Estimates, from a fitted model

Each compound, then its ML-estimated direct gap [eV]
Pr₂BaSe₄ (space group I4̄3d) | 2.24
AgYO₂ (space group R3̄m) | 4.44
Tb2SiB2O8 | 7.15
Ga₁.₉₂Fe₀.₀₈O₃ | 4.36
Nb₀.₆Bi₀.₄S₂ (space group R3m) | 1.12
Mo₅MgLi₂O₁₂ | 1.90
Mg0.9Co0.1V2O4 (space group I-4m2) | 1.63
GeS₀.₇₄Se₀.₂₆ | 1.47
Hf₀.₂Ge₀.₈S | 1.38
AlSb2 | 0.83
BiMnHSe₃ | 1.30
BiS₀.₇Se₀.₃Cl | 1.94
CoSn₃P₃ | 0.65
C₇Hf₂K₆Pt₃ | 1.59
Li₄I₂O | 5.18
Mo₂SrP₄O₁₄ | 3.66
Gd0.67FeBi0.33O3 | 2.14
Cs₂AgBiBr₂.₃₈I₃.₆₂ | 2.20
Ho₁₀Zn₂O₁₇ | 5.45
Zr₀.₆Ta₀.₄S₂ | 0.67
Rb₃N | 0.94
Ga₂Y₄Sr₂S₁₁ | 3.00
Cs2AgBiCl4.29I1.71 | 2.88
Si0.096Ge0.882Sn0.0209Pb0.0011 | 0.82